compound	space group	system	theory	remark	result
tetragonal Li2CuVSe4	I-4	H_i defect	ML-r2SCAN, against HSE06's band edges	-	energy separation between the deepest defect level and the nearest band edge 0.79 eV
orthorhombic LaZr2Cu4Si4	Immm	-	ML-DFT (r2SCAN)	-	average speed of sound 4.00 km/s
monoclinic Sn4Se3S	Pm	T = 300 K	ML-r2SCAN+rVV10	-	wavenumber below which vibrational modes carry 50% of the heat current 38.0 cm⁻¹
monoclinic Cs3GeOF5	P21	-	ML-r2SCAN shifted to the HSE06 gap	-	photovoltaic efficiency limit of a 0.5 μm film from direct optical transitions 0.0 %
hexagonal BaThCl6	P63	-	ML-r2SCAN + spin-orbit coupling	-	r2SCAN gap with SOC 4.54 eV
monoclinic Ba2Mg9Al21Cu2Au14	C2/m	-	ML-DFT (r2SCAN)	-	fraction of incident sunlight absorbed by an opaque specimen 30.5 %
amorphous Si80N20 at 2.543 g/cm³	-	-	ML-r2SCAN+rVV10	a learned potential made the glass; the potential biases the coordination	average CN 3.8
HfPd4Au3	P4/mmm	-	ML-DFT (r2SCAN)	-	maximum plasma energy ħω_p 4.49 eV